Estimates, from a fitted model

Columns: ML-estimated band gap [eV]; ML-estimated bulk modulus [GPa]; ML-estimated static dielectric constant; ML-estimated atomic volume [Å³]
As3Be4Na (R-3m) | 1.41, 55, 14, 16.14
Cs4SnP4Se12 | 1.98, 14, 10, 32.6
Cd(BiTe2)2 (R-3m) | 0.30, 36, 90, 32.7
Ge0.24Sn0.76S | 1.28, 36, 28, 23.7
B2Se3 | 2.29, 18, 6.3, 22.0
Tl0.8In0.77Sn0.23Se2 | 1.73, 24, 23, 28.8
Tl4SnSe3 | 0.35, 30, 63, 28.8
Lu0.23Er0.77VO4 | 3.67, 140, 11, 13.11
NaMg4As2.76P0.24 | 1.56, 43, 14, 23.1
ZnAgAsSe4 | 1.53, 34, 12, 24.3
Sr2MoRhO6 | 0.64, 170, 23, 12.24
KRbBi8S0.01Se12.99 | 0.58, 32, 63, 29.8
Ca3Hf2O5F4 | 6.16, 120, 15, 12.82
Sn0.89In0.11S | 1.13, 34, 43, 24.7
Cu2MoO4 | 2.44, 69, 7.4, 13.16
K2RuO3 (C2/m) | 0.67, 50, 12, 16.41
As0.18P0.82 | 0.17, 29, 13, 20.0
CdSiSb2 | 0.99, 56, 15, 29.2
NaNdO2 | 5.09, 90, 16, 15.16
Ba0.6Ca2.4Fe2Si3O12 | 2.61, 140, 12, 11.54
Rb2PtBr6 | 1.81, 14, 6.5, 31.6
MgEr2Te4 (C2/c) | 1.49, 41, 14, 32.8
Zn0.05Cu0.95Al2O4 | 2.88, 200, 9, 9.41
Sb2Te0.04Se2.96 | 1.11, 30, 90, 27.3